Estimates, from a fitted model

# ML-estimated band gap [eV]; ML-estimated Debye temperature Θ_D [K]; ML-estimated bulk modulus [GPa]; ML-estimated shear modulus [gigapascals]; ML-estimated thermal conductivity k [W m⁻¹ K⁻¹]
LuSb2S4 | 1.4, 220, 39.2, 20, 1.02
AlKS2 | 4.5, 260, 26.9, 12, 2.34
Hg3Yb3PS4Br10 | 2.4, 130, 22.4, 10, 0.56
Ag3Cd6Sc3As4O22 | 3.1, 330, 110, 36, 2.13
Bi2CuCs4Cl12 | 2.1, 140, 15.8, 7.6, 0.423
WCaS3 | 1.1, 290, 63, 33, 2.70
NiPrN2 | 0.38, 390, 142, 73, 7.2
In2SiPbS6 | 2.2, 220, 35.6, 19, 0.73
HfSrSiS5 | 2.5, 280, 46.5, 25, 1.10
AgMn2LaS6 | 1.1, 270, 60, 27, 0.97
Mg0.95Cd0.05Cl2 | 7.2, 280, 24.9, 13, 3.20
orthorhombic Ag3Sm2KS5 (Cmcm, No. 63) | 2.2, 240, 53, 25, 0.78
orthorhombic Na1.92Li0.08ZnSn2S6 (Fdd2, No. 43) | 2.9, 220, 24.1, 12, 1.18
Sc1.6La0.4S3 | 1.8, 370, 82, 39, 1.88
orthorhombic Lu7CsTe11 (Cmce, No. 64) | 1.0, 160, 33.6, 19, 1.07
Ba0.3Sr0.7TiO3 | 3.3, 480, 151, 90, 4.34
Al0.4Ga0.6Sb | 1.1, 280, 58, 32, 13.7
DyNbCo2Cl4O16 | 3.1, 310, 39.6, 21, 1.54
CdLi2Ge0.95Si0.05S4 | 3.2, 300, 47.1, 18, 2.63
Al2Na2SiSe6 | 3.3, 210, 23.8, 12, 0.97
ZrS0.25O1.75 | 4.2, 530, 180, 79, 5.3
Ag2Ge2Pb3O8 (I-43d) | 2.7, 220, 53, 22, 1.07
KGeLi0.02Au0.98Se3 | 1.9, 150, 18.5, 10, 0.56
Mn3.4Cd0.6Sb2I3 | 1.8, 160, 27.3, 13, 1.11
NiCu2Se2Cl2O6 | 2.3, 280, 34.5, 22, 2.07
K2.91Na0.09Sb | 1.1, 180, 13.9, 6.7, 0.92
Ga1.95Al0.05Te2Cl7 | 2.9, 150, 13.2, 6.7, 0.84
CsAg8(B7O12)3 | 3.7, 380, 71, 28, 2.52
Dy4Ti(SeS)4 | 0.43, 260, 69, 34, 0.88
Sr2Ga4Si5O18 (Cccm) | 6.1, 450, 84, 39, 2.54
Bi2Te2SO10 | 3.7, 250, 41.5, 24, 1.04
Cs0.6Rb0.4Na2Sb | 0.8, 170, 18.5, 9, 0.66